1. F$_6$GaRbTl$_2$ (R3, rhombohedral): ML-hybrid DFT (HSE06) predicted band gap E$_g$ 5.64 eV
2. SrAlGePPd4 (R-3m): ML-DFT (r2SCAN) predicted band gap E$_g$ 0.00 eV
3. Ni–Y–La glass (72 at.% Ni, 19 at.% Y and 9 at.% La): ML-DFT (r2SCAN) (remark: a learned potential made the glass) formation energy per atom -0.21 eV/atom
4. BeCdS$_4$Zn$_2$ (I$\bar{4}$2m, tetragonal), single Cd ↔ Be site swap, charge: 0: ML-DFT (r2SCAN) energy cost of swapping two nearby atoms 0.09 eV